Machine-learning estimates, not calculations

* monoclinic HfO2 in P21/c, As on O's site next to Sc on Hf's site: ML-predicted hybrid DFT (HSE06) (remark: shallow levels aren't counted) transition level above valence band (0/-2) 2.78 eV
* 4H-SiC in P63mc, P on C's site next to a vacancy of C: ML-predicted hybrid DFT (HSE06) binding energy (positive if they attract) (P_C(+1) + v_C(-1) → P_C–v_C(0)) 1.39 eV